Approximate values: calculated results with some random noise added.

Next is Sᵢ migration in orthorhombic N₂OSi₂ (Cmc2₁, -2 charge state), where approximate r2SCAN meta-GGA puts the upper bound on the migration barrier (within the (1 0 0) plane) at 3.26 eV.
Property: lowest energy found relative to the nearest pair (charge 0, 3.86 Å apart); system: Cl substituting for O adjacent to Zn substituting for Al in α-Al₂O₃; approximate r2SCAN meta-GGA value: about 0.26 eV.
In approximate PBE0, the transition level above valence band (0/-1) associated with Sc substituting for Hf adjacent to Ti substituting for Hf in monoclinic HfO₂ (P2₁/c) is 1.0 eV.
Applied to Be in place of Ge or Si at the interface of Ge on Si(110) (1.59×10¹⁴ per cm²), approximate HSE06 hybrid DFT gives the partition energy (inside Ge less inside Si) as about -1.50 eV.
